a-SiO<sub>2</sub>/a-HfO<sub>2</sub> interface with Ag–Tl oxide interlayer (cation ratio 50:50) / ML-r2SCAN meta-GGA (remark: a learned potential made the glass; this method failed a lab check; the HfO2 is largely crystalline) / gate threshold voltage shift: -1.01 V
tetragonal Ca<sub>9</sub>Y<sub>5</sub>Mg<sub>6</sub>Cu<sub>16</sub>Si<sub>24</sub> (P-4m2) / ML-r2SCAN meta-GGA / bulk modulus: 87 GPa
interface between CoSc and amorphous Al<sub>2</sub>O<sub>3</sub>, interfacial oxygen 7 nm⁻² / ML-r2SCAN meta-GGA (remark: a learned potential made the glass; this method failed a lab check) / effective work function: 3.6 eV
hexagonal BeO(0001)A with a cubic LaPt<sub>2</sub>(110) overlayer / ML-r²SCAN+rVV10 with HSE06 band edges (remark: this method failed a lab check) / Φ<sub>Bn</sub>: 4.8 eV
glassy phosphorus aluminum silicon oxide (Al/(P+Al+Si) = 0.36, Si/(P+Al+Si) = 0.28) / ML-r²SCAN+rVV10 (remark: a learned potential made the glass) / Young modulus: 67 GPa
trigonal Ti<sub>2</sub>VC<sub>3</sub> (titanium vanadium carbide) (P-3m1), (10-11) slab / ML-r2SCAN meta-GGA / E<sub>surf</sub>: 2.4 J m-2
orthorhombic intermetallic Zr<sub>4</sub>Co<sub>3</sub>Ni (Pmm2) / ML-r2SCAN meta-GGA / Drude plasma energy ħΩ_p: 2.6 eV
hexagonal Hf(0001)/cubic Tl₂PtCl₆(110) stack / ML-r²SCAN+rVV10 with HSE06 band edges (remark: this method failed a lab check) / Φ<sub>Bn</sub>: 0.3 eV